README: all listed values are machine-learned estimates of what the stated method would give and should not be cited as calculations or measurements. Some random noise has been added.

Modelling the complex formed by a substitutional Mg atom and a substitutional Sr atom in diamond cubic Si (Fd-3m, cubic) with ML-HSE, one finds that the pairing energy (neutral defects, positive means attraction) is 1.64 eV.
In this work, the association energy for neutral defects (positive = bound) for Ni on Si's site next to interstitial Ta in zinc-blende SiGe (F-43m, an ordered alloy) at the ML-HSE level is 2.4 eV.
The ML-r²SCAN number for the segregation energy of interstitial Al at the buried interface of NbPtSi-covered Ge(100) (remark: an idealized interface) is -3.3 eV.
Note on Al(111) deposited over 9.7 N atoms per square nanometre on MgB-ended MgB2(10-14) (aluminium diboride structure) (remark: this method has passed no lab check, and failed one on pairs that react): relaxed interfacial work of separation with ML-r2SCAN+rVV10 is about 2.54 J m⁻².
Note that the ML-r2SCAN+rVV10 work of separation after relaxation for Mo-ended Mo2B(001) (CuAl2 structure) covered first with 0.38 ML of H and then with Ag(111) (remark: this method has passed no lab check, and failed one on pairs that react) is 2.4 J m⁻².
ML-HSE predicts the defect-pair binding energy (all species neutral, positive for attraction) for a single Nb atom replacing W adjacent to one Au atom adsorbed on the sheet in single-layer WS2 to be 1.10 eV.
This section concerns the In(101)-on-RuSi(110) (caesium chloride structure) interface carrying 11.1 C atoms per square nanometre (remark: this method has passed no lab check, and failed one on pairs that react), whose relaxed work of separation in ML-r2SCAN+rVV10 is about 1.1 J m⁻².
Density functional theory with ML-HSE puts the binding energy of the complex (neutral defects, positive if bound) for nitrogen on the oxygen site paired with a vanadium interstitial defect in InGaZnO4 (IGZO) (No. 10, ordered alloy structure) at about 3.5 eV.
The ML-r2SCAN+rVV10 data give the relaxed separation work (lower of the values for leaving the impurity on the film or on the substrate) for the Sn(100)/TaSi2(10-11) (C40 structure) stack with Ti at a dose of 9.0e14 cm^-2 between the layers (remark: this method has passed no lab check, and failed one on pairs that react) as 1.96 J m⁻².
The ML-HSE functional places the binding energy (positive if they attract) (between neutral defects) for a Re substitutional on Si neighboring a Sc substitutional on Si in zinc-blende GeSi (F-43m, No. 216, alloy in an ordered configuration) at 0.7 eV.
